# Values estimated by a neural network

a-Zr–Y–Hf–O–N (28.1 at.% Zr, 7.1 at.% Y, 4.4 at.% Hf, 30.2 at.% O and 30.2 at.% N) was studied in ML-r²SCAN+rVV10 (remark: a learned potential made the glass), where its tensile modulus equals 142 GPa. Within ML-r²SCAN+rVV10, a-Hf–Zr–La–O (21.7 at.% Hf, 8.5 at.% Zr, 3.7 at.% La and 66 at.% O) (remark: a learned potential made the glass) is found to have a tensile modulus of 136 GPa. Within ML-r²SCAN+rVV10, a-Si–B–Y–O–N (26.1 at.% Si, 13.9 at.% B, 2.1 at.% Y, 20.8 at.% O and 37 at.% N) (remark: a learned potential made the glass) is found to have a tensile modulus of 153 GPa. a-Sn–In–Ga–Zn–O (18.3 at.% Sn, 9.5 at.% In, 7.3 at.% Ga, 1.5 at.% Zn and 63.4 at.% O) was studied in ML-r²SCAN+rVV10 (remark: a learned potential made the glass), where its tensile modulus equals 122 GPa. Within ML-r²SCAN+rVV10, a-Zn–Zr–Sn–O (34.5 at.% Zn, 6.3 at.% Zr, 4 at.% Sn and 55.2 at.% O) (remark: a learned potential made the glass) is found to have a tensile modulus of 103 GPa. amorphous Zn54Co20In17Si9 oxide was studied in ML-r²SCAN+rVV10 (remark: a learned potential made the glass), where its tensile modulus equals 94 GPa. Within ML-r²SCAN+rVV10, a-BN:H (51 at.% B, 12 at.% N and 37 at.% H, 2.651 g/cm3) (remark: a learned potential made the glass) is found to have a tensile modulus of 439 GPa. a-Nb–Al–W–O (12.3 at.% Nb, 9.3 at.% Al, 8.4 at.% W and 70 at.% O) was studied in ML-r²SCAN+rVV10 (remark: a learned potential made the glass), where its tensile modulus equals 56 GPa. amorphous Fe88Bi12 oxide was studied in ML-r²SCAN+rVV10 (remark: a learned potential made the glass), where its tensile modulus equals 89 GPa. amorphous Ge20Y15Te61S4 was studied in ML-r²SCAN+rVV10 (remark: a learned potential made the glass), where its tensile modulus equals 25.8 GPa. a-Hf–Al–P–O (25.1 at.% Hf, 6.1 at.% Al, 2.7 at.% P and 66.1 at.% O) was studied in ML-r²SCAN+rVV10 (remark: a learned potential made the glass), where its tensile modulus equals 140 GPa. Within ML-r²SCAN+rVV10, a-GeSbTeSe (atomic ratio Ge:Sb:Te:Se = 14:8:30:48) (remark: a learned potential made the glass) is found to have a tensile modulus of 16.6 GPa. Within ML-r²SCAN, CuNbP metallic glass (atomic ratio Cu:Nb:P = 58:9:33) (remark: a learned potential made the glass; the modulus is about 15% above a fully relaxed glass's) is found to have a tensile modulus of 94 GPa. a-Ti–Ba–Ge–Si–O (14.4 at.% Ti, 14.1 at.% Ba, 5.7 at.% Ge, 3.8 at.% Si and 62 at.% O) was studied in ML-r²SCAN+rVV10 (remark: a learned potential made the glass), where its tensile modulus equals 61 GPa. a-Zn–In–Sn–O (39 at.% Zn, 7.1 at.% In, 1.4 at.% Sn and 52.5 at.% O) was studied in ML-r²SCAN+rVV10 (remark: a learned potential made the glass), where its tensile modulus equals 95 GPa. a-InGeSe (atomic ratio In:Ge:Se = 17:43:40) was studied in ML-r²SCAN+rVV10 (remark: a learned potential made the glass), where its tensile modulus equals 42.3 GPa. Within ML-r²SCAN+rVV10, a-GeSi (atomic ratio Ge:Si = 68:32) (remark: a learned potential made the glass) is found to have a tensile modulus of 91 GPa. NiLaTi metallic glass (atomic ratio Ni:La:Ti = 76:21:3) was studied in ML-r²SCAN (remark: a learned potential made the glass; the modulus is about 15% above a fully relaxed glass's), where its tensile modulus equals 72 GPa. Within ML-r²SCAN+rVV10, a-NbAsSeS (atomic ratio Nb:As:Se:S = 5:23:61:11) (remark: a learned potential made the glass) is found to have a tensile modulus of 14.7 GPa. Within ML-r²SCAN+rVV10, a-GeSbSe (atomic ratio Ge:Sb:Se = 14:28:58) (remark: a learned potential made the glass) is found to have a tensile modulus of 19.1 GPa. Within ML-r²SCAN+rVV10, a-Zr–Si–O (17.3 at.% Zr, 16 at.% Si and 66.7 at.% O) (remark: a learned potential made the glass) is found to have a tensile modulus of 92 GPa. Within ML-r²SCAN, amorphous W79Zr21 (remark: a learned potential made the glass; the modulus is about 15% above a fully relaxed glass's) is found to have a tensile modulus of 166 GPa. amorphous Si37Sb10Te53 was studied in ML-r²SCAN+rVV10 (remark: a learned potential made the glass), where its tensile modulus equals 22.7 GPa. Within ML-r²SCAN+rVV10, a-GeAsTeSe (atomic ratio Ge:As:Te:Se = 6:46:19:29) (remark: a learned potential made the glass) is found to have a tensile modulus of 18.3 GPa.